Compound, Space group, Theory, Estimated band gap [eV]
Mg2 Mn7 Na1 Nb1 O21 Sr3, P-4m2, ML-r2SCAN+U, 0.00
Au9 Ca3 Zn2, Immm, ML-r2SCAN meta-GGA, 0.00
Ge1 Re5 Ti6, Immm, ML-r2SCAN meta-GGA, 0.00
SrVSbO6, P-31c, ML-r2SCAN meta-GGA, 2.07